Learned estimates of DFT results for possibly hypothetical materials (not simulated directly).

| formula | functional | remark | work of separation W_sep [J m-2] |
|---|---|---|---|
| film of V2O5 (001) on CaCO3 (21-34) | ML-r2SCAN+rVV10 | this method failed a lab check | 0.4 |
| film of CuAl (001) on Ag2GeS3 (110), lattice match 2 | ML-r2SCAN+rVV10 | this method failed a lab check | 1.7 |
| film of Bi (01-15) on Ta2N (0001) | ML-r2SCAN+rVV10 | this method failed a lab check | 2.4 |
| film of PtSe2 (0001) on SrMg2As2 (0001) | ML-r2SCAN+rVV10 | this method failed a lab check | 0.6 |
| film of Cu3NbSe4 (100) on GdVO4 (110) | ML-r2SCAN+rVV10 | this method failed a lab check | 0.6 |
| film of MoC (10-10) on YPd3 (111) | ML-r2SCAN+rVV10 | this method failed a lab check | 3.8 |
| film of Al (100) on GaAs (110) | ML-r2SCAN+rVV10 | this method failed a lab check | 1.0 |
| film of ZrB12 (100) on tetragonal YSi2 (001) | ML-r2SCAN+rVV10 | this method failed a lab check | 2.8 |
| film of RbAgO (100) on cubic GeTe (100), lattice match 3 | ML-r2SCAN+rVV10 | this method failed a lab check | 0.5 |
| film of NdPt2 (110) on CaMgC2O6 (10-11) | ML-r2SCAN+rVV10 | this method failed a lab check | 1.1 |
| film of TiSi (210) on rhombohedral MoS2 (0001) | ML-r2SCAN+rVV10 | this method failed a lab check | 0.6 |
| film of Pd3Sn (111) on AlF3 (01-12) | ML-r2SCAN+rVV10 | this method failed a lab check | 0.3 |
| film of LaH2 (111) on hexagonal MoTe2 (0001), lattice match 2 | ML-r2SCAN+rVV10 | this method failed a lab check | 0.8 |
| film of TlAlF4 (001) on La2O2Te (103) | ML-r2SCAN+rVV10 | this method failed a lab check | 0.4 |
| film of Au (100) on MnAs (10-10), lattice match 2 | ML-r2SCAN+rVV10 | this method failed a lab check | 1.8 |
| film of ScAlN2 (100) [wurtzite (11-20)] on MgSc2S4 (110) | ML-r2SCAN+rVV10 | this method failed a lab check | 1.1 |